{"compound": "PdBiNaF6", "space_group": "#102", "method": "ML-r2SCAN", "hole effective mass in the ab plane [m_0]": 8}
{"compound": "PbNaCsBr6", "space_group": "#149", "method": "ML-r2SCAN+rVV10", "hole effective mass in the ab plane [m_0]": 10}